Surrogate-model predictions for real and hypothetical materials (not simulated directly)

| formula | theory | remark | estimated optical band gap (Tauc) [eV] |
|---|---|---|---|
| amorphous Nb26Te52S22 | ML-r2SCAN with HSE06's shift | a learned potential made the glass; this method failed a lab check | 1.1 |